PdNi$_4$ (space group P$\bar{6}$m2) by ML-r²SCAN -> plasma energy ħω_p 6.08 eV
ordered KIn$_{0.5}$Ga$_{0.5}$S$_2$ (space group I$\bar{4}$) by ML-r²SCAN (remark: without LO-TO splitting) -> highest phonon wavenumber at q = 0 (without LO–TO splitting) 365 cm-1
InP/Zn0.625Cd0.375Se on In0.625Al0.375As(001) by ML-HSE06 + SOC (remark: this method failed a lab check) -> ΔE$_v$ (InP relative to Zn$_{0.625}$Cd$_{0.375}$Se) 0.34 eV
In$_4$Mg$_3$N$_6$ (space group R$\bar{3}$m), neutral V$_\text{N}$, N-rich by ML-r²SCAN -> energy of formation 0.03 eV
non-crystalline Zn$_{0.7}$W$_{0.13}$Zr$_{0.11}$In$_{0.06}$O$_{1.4}$ by ML-r²SCAN (remark: a learned potential made the glass) -> static relative permittivity ε$_r$ 15.9
La3PtIn3Ge2 (space group P-62m) by ML-r²SCAN -> predicted E$_{gap}$ 0.00 eV
non-crystalline strontium silicon oxynitride (Sr$_{0.53}$Si$_{0.47}$O$_{1.362}$N$_{0.072}$) by an ML model of a learned potential -> density (d) 3.68 g/cm^3
NaGaAs (space group C2/m) by ML-r2SCAN, quasi-harmonic to first order -> r2SCAN-calculated average linear thermal expansivity at room temperature 19.7 ppm/°C
bct In, single tin impurity atom by ML-r²SCAN -> enthalpy of solution from the pure element 0.41 eV
CaSn7P10 (space group P1), In on Sn's site, in the growth that favours it most by ML-r2SCAN with HSE06 band edges (remark: further charges may be stable) -> energy of defect formation with the Fermi level at the gap centre 0.48 eV
SO$_2$F$_2$ (space group Pbam) by ML-HSE -> ε$_∞$ 1.98
amorphous Al$_{0.8}$Zr$_{0.2}$O$_{1.6}$ deposited on Si by ML-r2SCAN with hybrid band edges (remark: a learned potential made the glass; this method failed a lab check) -> ΔE$_c$ (barrier for electrons) 1.60 eV
monolayer SnSe on ZrSiS by ML-r2SCAN+rVV10 -> unrelaxed interfacial cleavage energy 0.39 J/m²
non-crystalline Sn$_{0.72}$Ge$_{0.15}$W$_{0.13}$O$_{2.13}$ by ML-r2SCAN+rVV10 (remark: a learned potential made the glass) -> mass per unit volume 6.23 g/cm^3
BaRbBO$_3$ (space group P2$_1$3) by ML-DD-r2SCANH -> predicted E$_{gap}$ 7.19 eV
Pd, single yttrium impurity atom by ML-r²SCAN -> enthalpy of solution from the pure element -3.40 eV